Calculated results with some random noise added

Q: What does approximate HSE06 give for the nearest-neighbour pair of the Nb-on-Ti substitution and Mg at a site normally held by Ti in anatase TiO2 (space group I41/amd) (remark: the host may rearrange around Mg_Ti–Nb_Ti(+2); the host may rearrange around Mg_Ti(+2))?
A: The binding energy at E_F = the host's own trapped hole's level is -0.12 eV.

Task: estimate the approximate HSE06 result for La occupying one Hf site next to one N atom in place of a host O atom in hafnon, HfSiO4.
Answer: energy gain upon La_Hf(-1) + N_O(0) → La_Hf–N_O(-1) 0 eV

Q: What does approximate HSE06 give for the Se_S-V_Mo complex in 2H-MoS2 (space group P63/mmc) (remark: Se_S–v_Mo(-3) may not be converged; v_Mo(-3) may not be converged)?
A: The pair binding energy at total charge -3 is 0.55 eV.

Task: estimate the approximate HSE06 result for a nearest-neighbor pair of a zirconium atom occupying an indium site and tin on the indium site in bixbyite In2O3.
Answer: binding energy associated with Sn_In(+1) + Zr_In(+1) → Sn_In–Zr_In(+2) -0.44 eV

Task: estimate the approximate HSE06 result for the nearest-neighbour configuration of the S_N substitutional defect and the N_i defect in wurtzite AlN.
Answer: binding energy at E_F = mid-gap 0.25 eV

Q: What does approximate HSE06 give for carbon in place of one germanium atom beside an As_Ge substitution in diamond-cubic Ge (space group Fd-3m)?
A: The pair binding energy at total charge +1 is -0.55 eV.

Q: What does approximate HSE06 give for a manganese atom occupying a gallium site beside calcium substituting for gallium in wurtzite GaN?
A: The binding energy (positive if they attract) (between neutral defects) is 1.44 eV.

Task: estimate the approximate HSE06 result for lanthanum substituting for zirconium paired with a N_O substitution in Hf0.5Zr0.5O2 in hafnia's polar orthorhombic form, with Hf and Zr in alternate (001) planes.
Answer: binding energy when E_F lies at the conduction band's bottom -0.75 eV